Machine-learning estimates, not calculations

[ML-HSE06] monoclinic ZrO2, C in place of one Zr atom paired with substitutional Nb on the Zr sublattice: binding energy (positive if they attract) (C_Zr(-3) + Nb_Zr(-1) → C_Zr–Nb_Zr(-4)) = 0.43 eV
[estimated HSE06] 4H-SiC, nearest-neighbor pair of an extra, interstitial O atom and substitutional Ti on the C sublattice (remark: shallow levels aren't counted): transition level for +2/+1 relative to the VBM = 0.84 eV